# Predictions of a model fitted to DFT

Task: estimate the ML-r2SCAN+rVV10 result for C12H12Cl2N2O4S [#2].
Answer: shear modulus G 5.8 GPa